Machine-learning estimates, not calculations

| compound | functional | remark | work of separation [J/m²] |
|---|---|---|---|
| tetragonal Hf5Te4(110) grown on hexagonal osmium(0001) | ML-estimated r²SCAN+rVV10 | - | 2.56 |
| P6/mmm NbAu2(10-11) on Pm-3m ZrRu(110) | ML-estimated r²SCAN+rVV10 | - | 3.93 |
| tetragonal Mn2Au(001) grown on hexagonal lanthanum fluoride selenide (10-10) | ML-estimated r²SCAN+rVV10 | this method failed a lab check: work of separation | 0.71 |
| P-31c Ti6O(10-10) on P-31m Li2ZrF6(10-10) | ML-estimated r²SCAN+rVV10 | this method failed a lab check: work of separation | 1.25 |
| cubic trinickel silicide (111) grown on trigonal Ti6O(0001) | ML-estimated r²SCAN+rVV10 | - | 5.27 |
| cubic LaPd3(111) grown on cubic rubidium hexachlorotellurate (100) | ML-estimated r²SCAN+rVV10 | this method failed a lab check: work of separation | 0.45 |
| hexagonal niobium diboride (0001) grown on tetragonal lanthanum oxyfluoride (101) | ML-estimated r²SCAN+rVV10 | this method failed a lab check: work of separation | 1.4 |
| cubic SrTl(110) grown on cubic SrPd2(110) | ML-estimated r²SCAN+rVV10 | - | 1.97 |
| trigonal praseodymium oxysulfide (01-11) grown on tetragonal Sr3Ti2O7(001) | ML-estimated r²SCAN+rVV10 | - | 0.96 |
| orthorhombic silicon disulfide (010) grown on tetragonal CaGeN2(001) | ML-estimated r²SCAN+rVV10 | - | 0.46 |
| cubic TmTl(111) grown on hexagonal lanthanum(0001) | ML-estimated r²SCAN+rVV10 | - | 2.05 |
| orthorhombic titanium monoboride (001) grown on orthorhombic Li2PdO2(001) | ML-estimated r²SCAN+rVV10 | this method failed a lab check: work of separation | 2.81 |